ML estimates for possibly hypothetical materials (not simulated directly):

formula & space group & method & workfunction [eV] \\
\hline
La$_{6}$AsO$_{12}$ (14$\bar{5}$0) & R$\bar{3}$ & ML-r²SCAN & 5.08 \\